# ML estimates for real and hypothetical materials

crystal & functional & remark & Young's modulus (Y) [GPa] \\
\hline
amorphous Sn51In28Ga21 oxide & ML-r²SCAN+rVV10 & a learned potential made the glass & 123 \\